Estimated by a model fitted to DFT

monoclinic HfO2 [P21/c], N_i interstitial paired with a Ni_i interstitial
functional: surrogate HSE06
remark: shallow levels aren't counted
(+2/+1) level measured from the valence band maximum: 1.95 eV

rhombohedral LaAlO3 [R-3c], substitutional Sn on the Al site in the first coordination shell of C on the O sublattice
functional: ML-HSE06
binding energy associated with C_O(-2) + Sn_Al(+1) → C_O–Sn_Al(-1): 1.08 eV

rutile GeO2 [P42/mnm], As on Ge's site next to Zr on Ge's site
functional: estimated HSE06
reaction energy gain for As_Ge(+1) + Zr_Ge(0) → As_Ge–Zr_Ge(+1): 0.12 eV

wurtzite GaN, O at an interstitial site with Li occupying one Ga site as its nearest neighbour
functional: ML-HSE06
equilibrium binding energy at the conduction band's bottom: -0.4 eV

ZnTe [F-43m], interstitial C diffusion, zinc-blende, charge 0
functional: ML-predicted r2SCAN
migration barrier: 0.61 eV

InGaZnO4 [P2/m], substitutional Hf on the In sublattice next to a Re_In substitution, an ordered alloy
functional: surrogate HSE06
binding energy of the +3 complex: -0.36 eV

tetragonal SrTiO3, Re on Sr's site next to interstitial H
functional: surrogate HSE06
remark: shallow levels aren't counted
+5/+4 level relative to the VBM: 1.18 eV

Y2O3, 0 state of S_O–V_O pair, bixbyite
functional: ML-r2SCAN
hopping barrier for long-range diffusion: 2.76 eV